Estimates for ideal, clean interfaces

RbIO₃(112̄0) covered by CuGaS₂(110) | ML-predicted r²SCAN+rVV10 | interfacial work of separation 0.53 J m-2
Ti₂N(210) covered by TbMg(100) | ML-predicted r²SCAN+rVV10 | interfacial work of separation 2.84 J m-2
Pm-3m YZn(100) on Pnma SrCaSn(100) | ML-predicted r²SCAN+rVV10 (remark: this method failed a lab check: work of separation) | interfacial work of separation 1.3 J m-2
AlInP₂(100) [zincblende (110)] covered by LaScO₃(100) | ML-predicted r²SCAN+rVV10 | interfacial work of separation 1.97 J m-2